# Output of a DFT surrogate for possibly hypothetical materials (not first-principles results)

Q: What does ML-r2SCAN meta-GGA give for Y2Pt4GaSn3 in P-4m2?
A: The interband ε2 (2 eV) is 11.3.

Task: estimate the ML-r2SCAN meta-GGA result for Mo4CsO5F in P21/m.
Answer: interband ε2 (2 eV) 3.85

Task: estimate the ML-r2SCAN meta-GGA result for PtTi2Te2 in P63/mmc.
Answer: interband ε2 (2 eV) 14.4

Task: estimate the ML-r2SCAN meta-GGA result for Cu3Sr in Pm-3m.
Answer: interband ε2 (2 eV) 9.9

Q: What does ML-r²SCAN+rVV10 give for AgBa3S4 in Cmmm?
A: The interband ε2 (2 eV) is 0.85.

Q: What does ML-r2SCAN meta-GGA give for Pd8Ir3Ta3Y3 in I4/mmm?
A: The interband ε2 (2 eV) is 20.8.

Q: What does ML-r2SCAN meta-GGA give for ZrSnIn in P-62m?
A: The interband ε2 (2 eV) is 24.5.

Q: What does ML-r2SCAN meta-GGA give for VAs2 in P2/c?
A: The interband ε2 (2 eV) is 23.6.